# Learned estimates of DFT results for materials that may not exist (not calculations)

Calculations on AgHg$_{2}$Pt$_{8}$ZnZr$_{5}$ in P4$_{2}$/mcm with ML-r2SCAN yield an ω$_{p}$ of 4.25 eV.
Calculations on La2Tm2PaS6 in C2/m with ML-r2SCAN (remark: 4f levels left out) yield an estimated electronic band gap of 0.00 eV.
Calculations on amorphous 54.1In₂O₃-36.1WO₃-9.8Ga₂O₃ (mol%) with ML-r²SCAN with HSE06's shift (remark: a learned potential made the glass; this method failed a lab check) yield an estimated optical band gap (Tauc) of 3.41 eV.
Calculations on $\mathrm{Mg_{i}}$ in As$_{2}$Cd$_{2}$Mg in I4$_{1}$/acd with an ML model of the study of a defect (r²SCAN+rVV10, against HSE06's band edges) (remark: further charges may be stable) yield a defect formation energy (DFE) with E$_{F}$ at the center of the band gap, under defect-favoring growth conditions of 0.89 eV.
With ML-r²SCAN+U, we obtain for a pair of W_In and In_W antisite defects in InO$_{7}$W$_{3}$ in P2$_{1}$ (charge: 0) a swap energy ΔE$_{swap}$ for two nearby atoms of 2.65 eV.
With ML-PBEsol+U, we obtain for AlBiGa$_{2}$Se$_{6}$ in C2/c a static k value of 14.4.
Calculations on an amorphous SiO$_{2}$–HfO$_{2}$ dielectric stack incorporating a layer of Ge–Pm–O with cation fractions of 75% Ge and 25% Pm with ML-r2SCAN (remark: a learned potential made the glass; this method failed a lab check; the HfO2 is largely crystalline) yield a threshold-voltage change (ΔV$_{TH}$) of -0.183 V.
With ML-r²SCAN with HSE06 band edges, we obtain for Pd5B2 on CdS(000-1) (remark: this method failed a lab check) a Φ$_{Bn}$ of 0.44 eV.
Calculations on a-Al$_{0.74}$Mg$_{0.26}$O$_{1.37}$ with ML-r²SCAN with HSE06's shift (remark: a learned potential made the glass; this method failed a lab check) yield an estimated optical band gap (Tauc) of 5.16 eV.
With ML-PBEsol, we obtain for C$_{2}$TaTi(001) surface in P4/mmm a γ$_{surf}$ of 1.87 J/m².
With ML-r2SCAN, we obtain for a-Te$_{0.72}$Hf$_{0.16}$Si$_{0.12}$O$_{x}$ (remark: a learned potential made the glass) a low-frequency dielectric constant of 16.8.
Calculations on In0.8125Al0.1875As0.875P0.125/In0.875Ga0.125As0.5625P0.4375 on GaAs0.0625Sb0.9375(001) with ML-HSE06 with spin–orbit coupling (remark: this method failed a lab check) yield a band offset CBM(In$_{0.875}$Ga$_{0.125}$As$_{0.5625}$P$_{0.4375}$) − CBM(In$_{0.8125}$Al$_{0.1875}$As$_{0.875}$P$_{0.125}$) of -0.09 eV.